Crystal	Symmetry	Theory	Lowest free-carrier plasma energy [eV]
Zn3SiAs4	Pmn21	ML-DFT (r2SCAN)	2.78
Mg7Al3AgSn7Pd7Pt7	Pmmm	ML-DFT (r2SCAN)	4.51
TiLa$_{5}$Si	P4/mmm, tetragonal	ML-DFT (r2SCAN)	2.15
Sr$_{4}$Ga$_{3}$Si$_{4}$Ag$_{5}$Rh$_{6}$	Pbam, orthorhombic	ML-DFT (r2SCAN)	1.83
V$_{4}$Fe$_{3}$Ni	Pmmm, orthorhombic	ML-DFT (r2SCAN)	4.25
Pd$_{6}$Zn$_{3}$Ag$_{2}$	R$\bar{3}$m, rhombohedral	ML-DFT (r2SCAN)	4.87
La6FeAg10Ge	P4/mmm	ML-DFT (r2SCAN)	2.00
Y$_{11}$Sc$_{10}$In$_{4}$Cu$_{2}$	C2/m, monoclinic	ML-DFT (r2SCAN)	1.04
CaNiS2	P4/nmm	ML-DFT (r2SCAN)	0.37
Zr$_{5}$P$_{2}$S$_{4}$	P2$_{1}$/c, monoclinic	ML-r2SCAN+rVV10	1.34
AlCo2Ho	Pmma	ML-DFT (r2SCAN)	2.23
YRhSn	P2$_{1}$/c, monoclinic	ML-DFT (r2SCAN)	2.08
La4Yb5AlRu3	Ima2	ML-DFT (r2SCAN)	1.23
Ca$_{2}$AgOsO$_{6}$	R3, rhombohedral	ML-DFT (r2SCAN)	0.49
ZrPd$_{5}$Al	P4/mmm, tetragonal	ML-DFT (r2SCAN)	3.47
NiInON	P4/nmm, tetragonal	ML-DFT (r2SCAN)	0.94
Y$_{2}$CuIr$_{3}$Si$_{4}$	C2/m, monoclinic	ML-DFT (r2SCAN)	2.39
Dy$_{2}$CoSi	P2$_{1}$/m, monoclinic	ML-DFT (r2SCAN)	1.50
Pt$_{11}$Ge$_{6}$	Amm2, orthorhombic	ML-DFT (r2SCAN)	2.85
AgPt$_{3}$Zn$_{4}$	R$\bar{3}$m, rhombohedral	ML-DFT (r2SCAN)	6.13
SrLa4Co2	P-1	ML-DFT (r2SCAN)	1.50
RuAgSn$_{4}$	I4/mcm, tetragonal	ML-DFT (r2SCAN)	3.00
PtPdP	P4/nmm	ML-DFT (r2SCAN)	4.19
AgIn$_{6}$Bi$_{2}$	C2/m, monoclinic	ML-DFT (r2SCAN)	4.28
Ca$_{3}$Pd$_{4}$Bi$_{2}$	C2/m, monoclinic	ML-DFT (r2SCAN)	1.07
LiPaAsO	P4/nmm, tetragonal	ML-DFT (r2SCAN)	0.47
Sc$_{5}$PtAg$_{6}$	Immm, orthorhombic	ML-DFT (r2SCAN)	3.42
LaTi$_{4}$Tl$_{2}$In$_{17}$Ir$_{5}$	P4/mmm, tetragonal	ML-DFT (r2SCAN)	1.48
YFeGa$_{2}$	Cmmm, orthorhombic	ML-DFT (r2SCAN)	1.77
Sc$_{2}$Ni$_{2}$Ga$_{3}$	C2/m, monoclinic	ML-DFT (r2SCAN)	3.31
Ag$_{3}$YS	P$\bar{1}$, triclinic	ML-DFT (r2SCAN)	2.33
PdRh$_{2}$Hf$_{2}$	P4/mbm, tetragonal	ML-DFT (r2SCAN)	3.60